Note: every value here is a machine-learned estimate of the named method's result; none was calculated or measured. Some random noise has been added.

With exchange and correlation described by ML-HSE06, the binding energy of the complex (isolated defects minus complex) for neutral pair from neutral constituents for a substitutional W impurity at the N site neighboring Hf in an interstitial position in Si$_2$N$_2$O (disilicon dinitride oxide) (Cmc2$_1$, #36) is 4.18 eV.
The value we adopt for the ML-r2SCAN bulk-to-interface transfer energy (dopant energy at the best interface site minus that in the semiconductor) of an extra Pd atom between lattice sites at the ScIr2 (relaxed from COD 2310175)/germanium(111) interface (remark: an idealized interface) is -2.4 eV.
Evaluating the interfacial segregation energy (energy at the preferred interface site, taking the semiconductor interior as zero) for ScCo on silicon(110) with the Ni interstitial at the interface (remark: an idealized interface) with ML-r2SCAN gives -1.1 eV.
For Sr-ended strontium hafnate (101) coated with rhodium(111), with 1.3e15 atoms/cm² of B at the boundary (remark: this method failed a lab check: a work of adhesion's change between two substrates), the impurity-modified work of separation expected from ML-r2SCAN+rVV10 is 2.3 J m⁻².
Note on an interstitial vanadium atom in the interfacial region of tin/silicon(111) (remark: an idealized interface): dopant segregation energy (positive if the dopant prefers the semiconductor interior to every interface site) with ML-r2SCAN is -1.20 eV.
